# ML estimates for possibly hypothetical materials

Within an ML model of the study of adsorption in HSE06+D4 (starting from r2SCAN's structures), SiW(110) surface [P4/nmm, #129] is found to have an adsorption energy of oxygen from HSE06 with the D4 dispersion correction of -0.93 eV.